Machine-learning estimates for possibly hypothetical materials (not first-principles results)

With ML-r2SCAN meta-GGA, we obtain for HfRhSi$_2$ (Imm2, orthorhombic) an elastic constant C$_{66}$ of 94.6 GPa.

Calculations on LiBaN (P63/mmc) with ML-r2SCAN+rVV10 yield a phonon contribution to the Helmholtz free energy (T = 200 K) of 27.5 meV atom⁻¹.

With ML-r2SCAN shifted to the HSE06 gap, we obtain for ZrV2O6 (Pbca) an ideal solar cell efficiency for a 0.5 μm thick absorber with direct absorption only of 12.1 %.

Calculations on KSnBiBr$_6$ (P$\bar{3}$1c, trigonal) with ML-r2SCAN shifted to the HSE06 gap+SOC yield an optical absorption edge at 10 μm⁻¹ (direct transitions only) of 2.85 eV.

With ML-r2SCAN meta-GGA, we obtain for Mg$_3$YIr$_4$ (R$\bar{3}$m, rhombohedral) a Θ$_D$ of 312 K.

Calculations on MnSO$_3$ (P2$_1$/m, monoclinic) with ML-r2SCAN meta-GGA yield a phonon contribution to the Helmholtz free energy (T = 100 K) of 74.0 meV atom⁻¹.

Calculations on Sr$_4$AgCa$_3$ (P4/mmm, tetragonal) with ML-r2SCAN meta-GGA yield a ρ of 2.74 g/cc.

Calculations on Al$_8$GeAsRh$_3$Au (P2$_1$/c, monoclinic) with ML-r2SCAN meta-GGA yield an elastic constant C$_{66}$ of 57.2 GPa.

With ML-r2SCAN meta-GGA, we obtain for Cu$_2$MoTe$_4$ (I$\bar{4}$3m, cubic) an atomic volume of 28.8 A^3/atom.

With ML-r2SCAN shifted to the HSE06 gap, we obtain for BaGd2Mo4O16 (C2/c) an optical anisotropy Δn in the long-wavelength limit of 0.040.

With ML-r2SCAN meta-GGA, we obtain for Ti5Zn2Ga5 (C2/m) a width of the photon-energy range with hyperbolic dispersion of 0.000 eV.

With ML-r2SCAN+rVV10, we obtain for In$_3$AlSb$_4$ (I$\bar{4}$2m, tetragonal) (T = 300 K) a percent of heat-carrying phonon scattering due to four-phonon processes of 20.3.

With ML-r2SCAN shifted to the HSE06 gap, we obtain for YAsO3 (P21/m) a predicted absorption onset relative to the band gap of 0.282 eV.

With ML-r2SCAN+SOC, we obtain for Ba$_3$YRuO$_6$ (P1, triclinic) a conduction-band spin-splitting coefficient α of 0.0600 eV Å.

Calculations on RuAs$_2$ (Pnnm, orthorhombic) with ML-r2SCAN meta-GGA yield an average longitudinal optical (LO) phonon energy of 34.2 meV.

Calculations on InAsF$_8$ (P2$_1$/m, monoclinic) with ML-r2SCAN+SOC yield a bandgap (r2SCAN, SOC included) of 4.37 eV.

With ML-r2SCAN+U, we obtain for NiMn$_3$Ti$_2$(MoO$_4$)$_6$ (P1, triclinic) a separation between the lowest conduction band and the next one of the same spin of 0.03 eV.

With ML-r2SCAN meta-GGA, we obtain for Ba$_3$W$_2$O$_9$ (C2/c, monoclinic) a phonon contribution to the Helmholtz free energy (T = 1000 K) of -276 meV atom⁻¹.

Calculations on Ta$_2$NbZn (Cmcm, orthorhombic) with ML-r2SCAN meta-GGA yield a Poisson's ratio of 0.354.

Calculations on Nb$_5$Ru$_4$B (I4/mmm, tetragonal) with ML-r2SCAN meta-GGA yield an interband ε$_2$ at 0.75 eV of 54.

Calculations on CsRbZnBr$_2$Cl$_2$ (P1, triclinic) with ML-r2SCAN+rVV10 yield a highest LO phonon frequency at Γ of 307 cm-1.

With ML-r2SCAN meta-GGA, we obtain for RuAsTe (Cm) (at 300 K) a median phonon group velocity (heat-carrying modes) of 2.85 km/s.

Calculations on YScV$_2$O$_8$ (I$\bar{4}$m2, tetragonal) with ML-r2SCAN meta-GGA yield a highest electromechanical coupling k² in the thickness-shear mode of 0.6 %.

Calculations on CaZnOS (P6$_3$mc, hexagonal) with ML-r2SCAN meta-GGA yield a r2SCAN-calculated gap in the absence of spin-orbit effects of 3.38 eV.